Compound; Symmetry; Case; Functional; Average surface stress (f_xx + f_yy)/2 (positive in tension) [N/m]
RhPd3Si4; P21/m; (100) surface; ML-r2SCAN; 0.98
tetragonal Ni2W(CN)8; I4/mcm; (211)-oriented surface; ML-r2SCAN; 0.21
monoclinic Hf3Cl8; P21/c; (010)-oriented surface; ML-r2SCAN+rVV10; -0.05
cubic La3Ni4; I-43d; (100)-oriented surface; ML-r2SCAN; 1.09
Ba2CaInSe4; P2/m; (111) surface; ML-r2SCAN+rVV10; 0.54
tetragonal ZrNi2Fe2; I4/mmm; (103)-oriented surface; ML-r2SCAN; 1.66
cubic BaLa2O4; Fd-3m; (110)-oriented surface; ML-r2SCAN; -0.07
Yb3PbO; Pm-3m; (100) surface; ML-r2SCAN+rVV10; 0.90
Ni5Si2O8F2; P21/c; (001) surface; ML-r2SCAN; -0.05
monoclinic Ba2BeTe3; C2/m; (010)-oriented surface; ML-r2SCAN+rVV10; 0.20
cubic Co2SbGa; Fm-3m; (331)-oriented surface; ML-r2SCAN; 2.94
tetragonal TCP; P42/mmc; (101)-oriented surface; ML-r2SCAN; 0.75
Ca5GeP2; R3m; (01-18) surface; ML-r2SCAN+rVV10; 0.38
SrMn3Re3Ge8; P2/c; (001) surface; ML-r2SCAN; 0.85
tetragonal Zn5Bi3O; I4/mcm; (110)-oriented surface; ML-r2SCAN+rVV10; 0.52
LiAlF4; Cmcm; (001) surface; ML-r2SCAN; 0.12
orthorhombic Ba2Ru4IrB4; Fmmm; (011)-oriented surface; ML-r2SCAN; 1.13
hexagonal LaHg3; P63/mmc; (0001)-oriented surface; ML-r2SCAN; 0.86
tetragonal DyMg2Rh3; P4/mmm; (111)-oriented surface; ML-r2SCAN; 1.48
orthorhombic Hg3CdTe4; Pmn21; (110)-oriented surface; ML-r2SCAN+rVV10; 0.27
SrNb4O11; P6322; (10-12) surface; ML-r2SCAN; 0.42
orthorhombic Ni3Bi; Pnma; (100)-oriented surface; ML-r2SCAN; 1.56
WMoS4; Cmm2; (010) surface; ML-r2SCAN+rVV10; 0.05
rhombohedral Bi10Te3; R-3m; (10-11)-oriented surface; ML-r2SCAN+rVV10; 0.54